Task: estimate the ML-hybrid DFT (HSE06) result for amorphous Si12Se88 (remark: a learned potential made the glass).
Answer: estimated bandgap without tail states 2.39 eV

Task: estimate the ML-hybrid DFT (HSE06) result for non-crystalline MgSiOxNy (Mg:Si = 63:37, O:N = 91:9) (remark: a learned potential made the glass).
Answer: estimated electronic gap counting tail states 4.44 eV

Task: estimate the ML-DFT (r2SCAN) result for amorphous Si65Ta35 oxynitride with 20% N (remark: a learned potential made the glass).
Answer: estimated electronic gap counting tail states 2.66 eV

Task: estimate the ML-hybrid DFT (HSE06) result for non-crystalline SiMgOxNy (Si:Mg = 65:35, O:N = 62:38) (remark: a learned potential made the glass).
Answer: estimated electronic gap counting tail states 4.23 eV

Q: What does ML-r²SCAN+D3 give for non-crystalline Ge₀.₁₆As₀.₁Te₀.₃Se₀.₄₄ (remark: a learned potential made the glass)?
A: The estimated bandgap without tail states is 1.35 eV.

Task: estimate the ML-hybrid DFT (HSE06) result for amorphous Mg46Ti45Si9 oxide (remark: a learned potential made the glass).
Answer: estimated electronic gap counting tail states 4.30 eV

Q: What does ML-DFT (r2SCAN) give for amorphous Si56Al23La21 oxynitride with 34% N (remark: a learned potential made the glass)?
A: The estimated electronic gap counting tail states is 3.23 eV.

Task: estimate the ML-hybrid DFT (HSE06) result for non-crystalline Sb₀.₁₃Te₀.₈₇ (remark: a learned potential made the glass).
Answer: estimated bandgap without tail states 1.05 eV